an ML model of a dielectric-dependent hybrid + spin-orbit coupling predicts that the β-Ga0.75Al1.25O3/β-Ga0.5Al1.5O3 heterojunction, pseudomorphic on β-Al1.25In0.25Ga0.5O3(010) (remark: this method failed a lab check) has a valence band offset Ev(β-Al1.25Ga0.75O3) − Ev(β-Al1.5Ga0.5O3) of 0.07 eV.